Machine-learning estimates for known or invented materials (not calculations).

crystal & symmetry & system & theory & remark & result \\
\hline
La$_2$MgO$_6$Zr & #148 & neutral zirconium vacancy (V$_\text{Zr}$), Zr-rich & ML-r2SCAN+U & - & formation enthalpy 15.53 eV \\
amorphous Si68B19Ba13 oxide & - & - & ML-r²SCAN & a learned potential made the glass & low-frequency dielectric constant 5.40 \\
Cr4OF11 & C2 & - & ML-r2SCAN+U & - & effective mass of holes 14.4 m0 \\
B$_4$Gd$_2$Hf & #12 & (31$\bar{1}$) face & ML-r²SCAN & - & work function 3.07 eV \\
Au$_3$Cu/AlN (10$\bar{1}$0) contact & - & - & ML-r²SCAN & - & interfacial energy 1.92 J/m^2 \\
Au$_2$O$_{11}$Se$_4$ & #15 & interstitial hydrogen atom (H$_\text{i}$) & ML-HSE06 & further charges may be stable & (+1/0) defect level above the top of the valence band 2.15 eV \\
non-crystalline 60Y$_2$O$_3$·35Ta$_2$O$_5$·5Al$_2$O$_3$ & - & - & ML-r2SCAN+rVV10 & a learned potential made the glass & modulus of elasticity 111 GPa \\
PbSnO$_3$–KTa$_x$Nb$_{1-x}$O$_3$ (x = 0.75) heterointerface on SrHfO$_3$(001) & - & - & an ML model of a dielectric-dependent hybrid+SOC & this method failed a lab check & conduction band lineup (KTa$_{0.75}$Nb$_{0.25}$O$_3$ measured from PbSnO$_3$) -0.13 eV \\
B$_6$Mg$_6$O$_{18}$PtZn & #148 & - & ML-r²SCAN & - & predicted energy band gap 3.25 eV \\
C$_{10}$H$_6$N$_2$O$_6$Re$_2$ & #186 & - & ML-r2SCAN+rVV10 & - & effective mass of holes 11.6 m0 \\
Al$_2$MoO$_{16}$Tl$_2$W$_3$ & #156 & - & ML-r2SCAN+rVV10 & - & bulk modulus B$_0$ 48.1 GPa \\
Mg4NiO5 & C2/m & - & ML-GW (G0W0@r2SCAN) & - & predicted energy band gap 5.49 eV \\